InNb7Mo8C16 in No. 2 by ML-r²SCAN => formation energy per atom -0.24 eV/atom
CdCa16Be7Br48 in No. 157 by ML-r2SCAN0 => formation energy per atom -1.98 eV/atom
Pb2Cu10O16Se4I7 in No. 8 by ML-r2SCAN+U+rVV10 => formation energy per atom -0.71 eV/atom
Pt3Ir2Bi9Fe2Sr6 in No. 8 by ML-r²SCAN => formation energy per atom -0.56 eV/atom
Cu6Y2Si3 in No. 189 by ML-r²SCAN => formation energy per atom -0.44 eV/atom
Bi3SbTe6 in No. 26 by ML-r2SCAN+rVV10 => formation energy per atom -0.20 eV/atom
TaRuBSi in No. 4 by ML-r²SCAN => formation energy per atom -0.60 eV/atom
Na6Si17P17 in No. 227 by ML-r²SCAN => formation energy per atom -0.29 eV/atom
TaPaO5 in No. 57 by ML-r²SCAN => formation energy per atom -3.47 eV/atom
WFeZn6Mg6 in No. 69 by ML-r²SCAN => formation energy per atom 0.05 eV/atom
WAu7 in Fm-3m by ML-r²SCAN => formation energy per atom 0.21 eV/atom
Sc2Ca2Sr5Si14 in No. 65 by ML-r²SCAN => formation energy per atom -0.49 eV/atom
Pd4Ag2Au5 in P-1 by ML-r²SCAN => formation energy per atom -0.09 eV/atom
SnGaNa in No. 216 by ML-r2SCAN+rVV10 => formation energy per atom -0.14 eV/atom
Sr2Sb in No. 166 by ML-r²SCAN => formation energy per atom -0.96 eV/atom
Co2Ni3As8P in P-1 by ML-r²SCAN => formation energy per atom -0.27 eV/atom